Rough figures, taken from calculations and perturbed at random

monoclinic hafnium dioxide, magnesium substitutional on hafnium adjacent to a titanium substitutional on hafnium (Mg_Hf–Ti_Hf) / approximate HSE06 hybrid DFT / transition level (0/2-) below E_c: 4.05 eV
cubic diamond (carbon), phosphorus-vacancy complex (P_C–Va_C) / approximate HSE06 hybrid DFT / acceptor level (0/-) below E_c: 4.53 eV
4H-silicon carbide, beryllium substitutional on silicon adjacent to an interstitial oxygen atom (Be_Si–Oᵢ) / approximate HSE06 hybrid DFT (remark: Be_Si–O_i can rearrange into a lower defect) / double acceptor level (-/2-) below E_c: 1.88 eV
hexagonal gallium(III) nitride, arsenic substitutional on nitrogen adjacent to an iron substitutional on gallium (As_N–Fe_Ga) / approximate HSE06 hybrid DFT / double donor level (2+/+) below E_c: 3.19 eV
BN (F-43m), Be on B's site next to C on B's site / approximate HSE06 hybrid DFT / transition level (0/2-) below E_c: 0.19 eV
hexagonal La2O3 (P-3m1), F on O's site next to a vacancy of La / approximate HSE06 hybrid DFT (remark: F_O–v_La can rearrange into a lower defect) / triple acceptor level (2-/3-) below E_c: -0.24 eV
B4 zinc(II) oxide, vacant zinc site (Va_Zn) / approximate HSE06 hybrid DFT / double acceptor level (-/2-) below E_c: 1.14 eV
diamond cubic Si (Fd-3m), N on Si's site / approximate HSE06 hybrid DFT / acceptor level (0/-) below E_c: 0.11 eV
diamond-cubic germanium, substitutional nitrogen (N_Ge) / approximate HSE06 hybrid DFT / donor level (+/0) below E_c: 0.08 eV
α-aluminium oxide (R3̄c), aluminum–oxygen divacancy (Va_Al–Va_O) / approximate HSE06 hybrid DFT / double acceptor level (-/2-) below E_c: 2.71 eV
cubic indium sesquioxide, hafnium substitutional on indium adjacent to interstitial oxygen (Hf_In–Oᵢ) / approximate HSE06 hybrid DFT / transition level (+/-) below E_c: -0.23 eV
cubic gallium(III) phosphide, vacant gallium site (Va_Ga) / approximate HSE06 hybrid DFT (remark: v_Ga can rearrange into a lower defect) / acceptor level (0/-) below E_c: 1.78 eV
w-aluminum nitride, hafnium substitutional on aluminum adjacent to a lithium substitutional on aluminum (Hf_Al–Li_Al) / approximate HSE06 hybrid DFT (remark: at or just beyond a band edge in HSE06) / double acceptor level (-/2-) below E_c: 0.02 eV
α-quartz silicon dioxide (P3₂21), carbon substitutional on oxygen adjacent to an interstitial fluorine atom (C_O–Fᵢ) / approximate HSE06 hybrid DFT (remark: C_O–F_i can rearrange into a lower defect) / donor level (+/0) below E_c: 5.01 eV
HZO (Pc), nitrogen substitutional on oxygen adjacent to a tantalum substitutional on hafnium (N_O–Ta_Hf), an ordered alloy / approximate HSE06 hybrid DFT / triple donor level (3+/2+) below E_c: 4.11 eV
monoclinic gallia, carbon substitutional on oxygen adjacent to a vacant oxygen site (C_O–Va_O) / approximate HSE06 hybrid DFT (remark: C_O–v_O(+6) may not be converged; the host may rearrange around C_O–v_O(+4); the host may rearrange around C_O–v_O(+6)) / transition level (6+/4+) below E_c: 2.9 eV
β-silicon nitride (P6₃/m), carbon substitutional on silicon adjacent to a hafnium substitutional on silicon (C_Si–Hf_Si) / approximate HSE06 hybrid DFT / donor level (+/0) below E_c: 4.48 eV
2H-molybdenum(IV) sulfide (P6₃/mmc), oxygen substitutional on sulfur adjacent to a titanium substitutional on molybdenum (O_S–Ti_Mo) / approximate HSE06 hybrid DFT / double acceptor level (-/2-) below E_c: 1.04 eV